an ML model of a learned potential predicts that GeSiTeSe glass (atomic ratio Ge:Si:Te:Se = 34:7:18:41) has a density ρ of 4.48 g/cm³.

ML-r2SCAN+rVV10 gives Al$_7$FeSi$_4$As$_{11}$(2-1-11) surface in P3, trigonal an E$_{surf}$ of 1.05 J/m².

ML-DFT-r2SCAN gives CeSnSe in Pnma an ω$_p$ of 2.19 eV.

ML-r2SCAN+rVV10 predicts that F-43m InSb(111)A on I41/amd Mo2N(001) (remark: this method failed a lab check) has an interfacial work of separation of 1.84 J/m².

ML-r2SCAN+rVV10 gives CrNb$_3$Se$_8$ in R3m, rhombohedral a predicted band gap E$_g$ of 0.00 eV.

ML-r2SCAN+rVV10 predicts that amorphous Ni80Ti20 oxide (remark: a learned potential made the glass) has a density ρ of 5.26 g/cm³.

ML-r2SCAN+rVV10 gives cubic Laves phase PrPt$_2$(111) on an orthorhombic IrSi(011) substrate (remark: this method failed a lab check) an interfacial work of separation of 3.36 J/m².

ML-DFT-PBEsol predicts that the (10-11) surface of AuFN2 in P63/mmc has an E$_{surf}$ of 0.08 J/m².

ML-optB86b-vdW predicts that Ca$_3$ZnSc$_3$S$_8$ in R-3m, rhombohedral has a heat of formation of -1.95 eV/atom.

ML-r2SCAN and r2SCAN+rVV10 gives strontium dibromide (SrBr$_2$) in P-62m, hexagonal a static dielectric constant ε$_0$ of 10.4.

ML-r2SCAN+rVV10 predicts that tetragonal TlAlF$_4$(001) on a 4H SiC(11-20) substrate (remark: this method failed a lab check) has an interfacial work of separation of 0.36 J/m².

ML-r2SCANh predicts that Zn$_8$HfTi$_7$O$_{24}$ in R3, rhombohedral has a heat of formation of -2.70 eV/atom.

ML-r2SCAN+rVV10 gives amorphous S83Si17 oxide (remark: a learned potential made the glass) a density ρ of 2.79 g/cm³.

ML-DFT-r2SCAN predicts that SrLi$_6$F$_8$ in R-3, rhombohedral has an electron effective mass of 0.68 m_e.

ML-DFT-r2SCAN gives a single Co ↔ Cr site swap in Co$_2$CrIr in Fm-3m, cubic (charge: 0) a ΔE for site exchange of a nearby atom pair of 0.06 eV.

ML-DFT-r2SCAN gives a neutral O vacancy in Bi3Ni3O11 in Pn-3 (O-rich) an E$_{form}$ of 0.64 eV.